Estimates, from a fitted model

So the ML-estimated elastic constant c33 of Mg<sub>0.99</sub>Mn<sub>0.01</sub>O<sub>2</sub>H<sub>2</sub> is 47.7 GPa.
So the ML-estimated elastic constant c33 of manganese zinc selenide (MnZn<sub>3</sub>Se<sub>4</sub>) is 86 GPa.